# Machine-learning estimates for materials that may not exist

formula	theory	remark	formation energy [eV/atom]
titanium-copper-boron-tellurium glass (8 at.% Ti, 6 at.% Cu, 40 at.% B and 46 at.% Te)	ML-r2SCAN	a learned potential made the glass	-0.06